La2Co3 (space group Immm) / ML-r2SCAN meta-GGA / highest spin moment in any atom-centred sphere: 1.7 μ_B